Estimated by a model fitted to DFT

Ru2Si (010)/Hf (10-10) interface
functional: ML-estimated r2SCAN+rVV10
work of separation: 4.6 J/m²

Na (100)/BaMoO4 (001) interface
functional: ML-estimated r2SCAN+rVV10
remark: this method failed a lab check: work of separation
work of separation: 0.4 J/m²

Co2MnSi (111)/PaAs (100) interface
functional: ML-estimated r2SCAN+rVV10
work of separation: 3.6 J/m²

Pm-3m BaSnO3(110) on C2/m Al2O3(100)
functional: ML-estimated r2SCAN+rVV10
work of separation: 0.85 J/m²

TiSe2 (0001)/Zr2Se (010) interface
functional: ML-estimated r2SCAN+rVV10
work of separation: 1.95 J/m²

Rb2PtCl6 (111)/SrH2 (100) interface
functional: ML-estimated r2SCAN+rVV10
work of separation: 0.42 J/m²

Cu(001) on Ta-ended Ta2N(0001) (ε-Fe2N structure)
functional: ML-estimated r2SCAN+rVV10
remark: this method has passed no lab check, and failed one on pairs that react
work of separation: 4.45 J/m²

NbTe2 (10-1)/Nb5Te4 (110) interface
functional: ML-estimated r2SCAN+rVV10
work of separation: 0.51 J/m²

Sb2Te3 (0001)/B (10-11) interface
functional: ML-estimated r2SCAN+rVV10
work of separation: 1.63 J/m²

ScB12 (111)/TiRe (110) interface
functional: ML-estimated r2SCAN+rVV10
work of separation: 6.56 J/m²

TbZn (111)/KErTe2 (10-14) interface
functional: ML-estimated r2SCAN+rVV10
remark: this method failed a lab check: work of separation
work of separation: 1.38 J/m²

P63/mmc TaS2(0001) on P63/mmc WSe2(0001)
functional: ML-estimated r2SCAN+rVV10
remark: this method failed a lab check: work of separation
work of separation: 0.43 J/m²

Pm-3m VTc(110) on P63/mmc Tl(10-10)
functional: ML-estimated r2SCAN+rVV10
work of separation: 2.15 J/m²

WN (0001)/CoSi (111) interface
functional: ML-estimated r2SCAN+rVV10
work of separation: 5.47 J/m²

CdTe (110)/ZrGeTe4 (010) interface
functional: ML-estimated r2SCAN+rVV10
work of separation: 0.17 J/m²

TaS2 (0001)/Ti2AlN (10-10) interface
functional: ML-estimated r2SCAN+rVV10
work of separation: 1.5 J/m²

C2/c Cu6Sn5(100) on P-4m2 AlInAs2(100) [zincblende (110)]
functional: ML-estimated r2SCAN+rVV10
remark: this method failed a lab check: work of separation
work of separation: 1.24 J/m²

HfSi2 (001)/Al (111) interface
functional: ML-estimated r2SCAN+rVV10
work of separation: 2.2 J/m²

Pbcn FeAl3Si2(001) on F-43m TiPtGe(100)
functional: ML-estimated r2SCAN+rVV10
remark: this method failed a lab check: work of separation
work of separation: 3.37 J/m²

Ni3Si (110)/Ba2MgWO6 (110) interface
functional: ML-estimated r2SCAN+rVV10
remark: this method failed a lab check: work of separation
work of separation: 1.59 J/m²

Ca (110)/YbSi2 (11-21) interface
functional: ML-estimated r2SCAN+rVV10
work of separation: 2.23 J/m²

Pd3S (110)/CaTiO3 (100) interface
functional: ML-estimated r2SCAN+rVV10
remark: this method failed a lab check: work of separation
work of separation: 0.69 J/m²

YPt2 (100)/Cr3C2 (001) interface
functional: ML-estimated r2SCAN+rVV10
work of separation: 3.48 J/m²

I4/mcm Ba3SiO5(112) on R3m GeTe(11-20)
functional: ML-estimated r2SCAN+rVV10
work of separation: 0.42 J/m²